Estimated by a model fitted to DFT

[ML-predicted r²SCAN+rVV10] nickel arsenide (10-10) [P63/mmc]/ZrRu(111) [Pm-3m] junction: ideal work of separation (W_sep) = 3.49 J/m^2
[ML-predicted r²SCAN+rVV10] Sr3SnO(100) [Pm-3m]/trivanadium silicide (100) [Pm-3n] junction: ideal work of separation (W_sep) = 1.89 J/m^2
[ML-predicted r²SCAN+rVV10] strontium nitride iodide (0001) [R-3m]/Sr4P2O(101) [I4/mmm] junction: ideal work of separation (W_sep) = 0.33 J/m^2
[ML-predicted r²SCAN+rVV10] Pm-3m VIr3(100) on P4/mmm TiAlN2(110) [rock salt (100)]: ideal work of separation (W_sep) = 3.18 J/m^2
[ML-predicted r²SCAN+rVV10] calcium stannate (001) covered by rhodium(111) (remark: this method failed a lab check: a work of adhesion's change between two substrates): separation work = 1.97 J/m^2
[ML-predicted r²SCAN+rVV10] chromium monoboride (111) [Cmcm]/Sc5Ge3(10-10) [P63/mcm] junction: ideal work of separation (W_sep) = 3.54 J/m^2
[ML-predicted r²SCAN+rVV10] AgIn5Se8(001) [P-42m]/nickel oxide (100) [Fm-3m] junction: ideal work of separation (W_sep) = 0.77 J/m^2
[ML-predicted r²SCAN+rVV10] Fm-3m Rb2Te(111) on Fm-3m ZrO2(111): ideal work of separation (W_sep) = 0.26 J/m^2
[ML-predicted r²SCAN+rVV10] indium antimonide (111)A [F-43m]/ditellurium pentoxide (100) [P21] junction: ideal work of separation (W_sep) = 1.64 J/m^2
[ML-predicted r²SCAN+rVV10] Fm-3m InTe(100) on Pm-3m ScPt3(100): ideal work of separation (W_sep) = 2.09 J/m^2
[ML-predicted r²SCAN+rVV10] Pm-3m ScAl3(100) on P42/mnm TaO2(100): ideal work of separation (W_sep) = 1.71 J/m^2
[ML-predicted r²SCAN+rVV10] lithium peroxide (10-12) [P63/mmc]/barium stannate (100) [Pm-3m] junction: ideal work of separation (W_sep) = 1.58 J/m^2
[ML-predicted r²SCAN+rVV10] tungsten carbide (10-10) [P-6m2]/titanium aluminide (101) [P4/mmm] junction: ideal work of separation (W_sep) = 4.64 J/m^2
[ML-predicted r²SCAN+rVV10] NdCd(111) [Pm-3m]/Mg4Nb2O9(0001) [P-3c1] junction (remark: this method failed a lab check: work of separation): ideal work of separation (W_sep) = 2.07 J/m^2
[ML-predicted r²SCAN+rVV10] Mo3B2(110) [P4/mbm]/copper indium telluride (110) [I-42d] junction (remark: this method failed a lab check: work of separation): ideal work of separation (W_sep) = 2.52 J/m^2
[ML-predicted r²SCAN+rVV10] silver(100) [Fm-3m]/Zr5Al3C(10-10) [P63/mcm] junction: ideal work of separation (W_sep) = 2.86 J/m^2
[ML-predicted r²SCAN+rVV10] Mo-terminated dimolybdenum boride (001) covered by palladium(001) (remark: this method has passed no lab check, and failed one on pairs that react): separation work = 5.33 J/m^2
[ML-predicted r²SCAN+rVV10] yttrium tetraboride (001) [P4/mbm]/TaMoN(001) [P4/nmm] junction: ideal work of separation (W_sep) = 2.15 J/m^2
[ML-predicted r²SCAN+rVV10] copper(100) [Fm-3m]/niobium phosphide (103) [I41md] junction: ideal work of separation (W_sep) = 2.88 J/m^2
[ML-predicted r²SCAN+rVV10] chromium(110) [Im-3m]/NbIr3(100) [Pm-3m] junction: ideal work of separation (W_sep) = 5.42 J/m^2
[ML-predicted r²SCAN+rVV10] divanadium carbide (110) covered by barium(110) (remark: this method has passed no lab check, and failed one on pairs that react): separation work = 1.98 J/m^2
[ML-predicted r²SCAN+rVV10] molybdenum ditelluride (001) [P21/m]/silver bromide (100) [Fm-3m] junction (remark: this method failed a lab check: work of separation): ideal work of separation (W_sep) = 0.39 J/m^2
[ML-predicted r²SCAN+rVV10] indium(I) iodide (001) [Cmcm]/RbTmS2(10-11) [R-3m] junction: ideal work of separation (W_sep) = 0.49 J/m^2
[ML-predicted r²SCAN+rVV10] tantalum digermanide (0001) [P6222]/NbAu2(11-20) [P6/mmm] junction: ideal work of separation (W_sep) = 3.47 J/m^2